Output of a DFT surrogate (not first-principles results)

| Formula | Symmetry | Theory | Plasma frequency [eV] |
|---|---|---|---|
| tetragonal Ti7Al13 | P4/mmm, tetragonal | ML-r²SCAN | 2.83 |
| LaScCo2Ge2C | Cm | ML-r²SCAN | 2.66 |
| tetragonal HfV4Cr3Co4Pd3 | P4mm, tetragonal | ML-r²SCAN | 2.58 |
| tetragonal Pm2CuIr4Ge3 | P-4m2, tetragonal | ML-r²SCAN | 3.46 |
| triclinic Zr4AlGa33Cu21 | P-1, triclinic | ML-r²SCAN | 3.75 |
| tetragonal CoPt4Ga3 | I4/mmm, tetragonal | ML-r²SCAN | 4.31 |
| CeSnMg2Al | Imm2 | ML-r²SCAN | 2.64 |
| BaMg2Al4 | Immm | ML-r²SCAN | 4.10 |
| triclinic MgScCr2C2N4 | P1, triclinic | ML-r²SCAN | 0.96 |
| triclinic Mg5AlSiRh4 | P-1, triclinic | ML-r²SCAN | 3.73 |
| tetragonal ScNiIrGe3 | I4/mmm, tetragonal | ML-r²SCAN | 3.46 |
| Ga7SbPd10 | P63cm | ML-r²SCAN | 3.69 |
| monoclinic NiIrZn | C2/m, monoclinic | ML-r²SCAN | 4.12 |
| monoclinic Sc7In3Ni9Ru | C2, monoclinic | ML-r²SCAN | 2.64 |
| monoclinic Y2MgZr2CoCuC2 | Cm, monoclinic | ML-r²SCAN | 1.96 |
| tetragonal SrNiAg2AsO6 | I4mm, tetragonal | ML-r2SCAN+U | 1.55 |
| tetragonal La2YAg3 | P4/mmm, tetragonal | ML-r²SCAN | 4.46 |
| tetragonal La10Al3Ge11Pt12 | I4/mcm, tetragonal | ML-r²SCAN | 2.22 |
| V2Be3Si | Cmcm | ML-r²SCAN | 2.45 |
| monoclinic InZr2Te4 | C2/m, monoclinic | ML-r²SCAN | 2.45 |
| rhombohedral Rh3MnRu4 | R-3m, rhombohedral | ML-r²SCAN | 4.65 |
| trigonal Mg5Ti3CuPt6Rh2 | P31m, trigonal | ML-r²SCAN | 3.29 |
| tetragonal ordered Ba1.5Sr2Ca1.5La2 | I-4m2, tetragonal | ML-r²SCAN | 1.23 |
| TaCrBe | Imma | ML-r²SCAN | 2.97 |
| tetragonal In4Sn4Sb | I4/mmm, tetragonal | ML-r²SCAN | 7.91 |
| tetragonal VW5Al2 | P-4m2, tetragonal | ML-r²SCAN | 3.55 |
| tetragonal CaScGa | P4/nmm, tetragonal | ML-r²SCAN | 0.83 |
| tetragonal Sr9In4 | I4/m, tetragonal | ML-r²SCAN | 1.62 |
| monoclinic NiRuTaTe2 | P21/m, monoclinic | ML-r2SCAN+rVV10 | 2.43 |
| trigonal CrFeZnIn | P-3m1, trigonal | ML-r²SCAN | 3.10 |
| ScAu5Zn7 | Imm2 | ML-r²SCAN | 4.52 |
| orthorhombic GaRh2P | Pnma, orthorhombic | ML-r²SCAN | 3.32 |